Estimated by a model fitted to DFT

According to surrogate HSE06 hybrid DFT, Ptᵢ migration in zircon-type ZrSiO₄ (I4₁/amd, No. 141) (charge state 0) has a migration barrier of 0.6 eV.